## AgSbO₃/K₀.₅Ag₀.₅TaO₃ heterojunction, coherently strained to (001)-oriented Ba₀.₅Sr₀.₅TiO₃
an ML model of a dielectric-dependent hybrid with spin–orbit coupling results
remark: this method failed a lab check
hole barrier from the first layer into the second: 0.43 eV

## Ba₀.₅Pb₀.₅SnO₃/PbHf₀.₂₅Ti₀.₇₅O₃ heterojunction, coherently strained to (001)-oriented LaGa₀.₇₅In₀.₂₅O₃
an ML model of a dielectric-dependent hybrid with spin–orbit coupling results
remark: this method failed a lab check
hole barrier from the first layer into the second: -0.90 eV

## β-Al1.25In0.5Ga0.25O3/β-Al1.5Ga0.5O3 on β-Al1.25In0.25Ga0.5O3(−201)
an ML model of a dielectric-dependent hybrid with spin–orbit coupling results
remark: this method failed a lab check
hole barrier from the first layer into the second: 0.55 eV

## β-Bi2O3/β-Al0.25In0.25Ga1.5O3 on β-Al0.5Ga1.5O3(−201)
an ML model of a dielectric-dependent hybrid with spin–orbit coupling results
remark: this method failed a lab check
hole barrier from the first layer into the second: 1.14 eV

## BiAl₀.₇₅Lu₀.₂₅O₃/CaHfO₃ heterojunction, coherently strained to (001)-oriented Ba₀.₅Pb₀.₅Hf₀.₅Ti₀.₅O₃
an ML model of a dielectric-dependent hybrid with spin–orbit coupling results
remark: this method failed a lab check
hole barrier from the first layer into the second: 0.82 eV

## KNbO₃/LaAl₀.₂₅Lu₀.₇₅O₃ heterojunction, coherently strained to (001)-oriented Ba₀.₅Sr₀.₅Zr₀.₇₅Hf₀.₂₅O₃
an ML model of a dielectric-dependent hybrid with spin–orbit coupling results
remark: this method failed a lab check
hole barrier from the first layer into the second: 0.04 eV

## YAl₀.₅Sc₀.₅O₃/Sr₀.₅Pb₀.₅Sn₀.₇₅Ge₀.₂₅O₃ heterojunction, coherently strained to (001)-oriented SrTiO₃
an ML model of a dielectric-dependent hybrid with spin–orbit coupling results
remark: this method failed a lab check
hole barrier from the first layer into the second: -0.63 eV

## SrHfO₃/SrSnO₃ heterojunction, coherently strained to (001)-oriented PrScO₃
an ML model of a dielectric-dependent hybrid with spin–orbit coupling results
remark: this method failed a lab check
hole barrier from the first layer into the second: 0.16 eV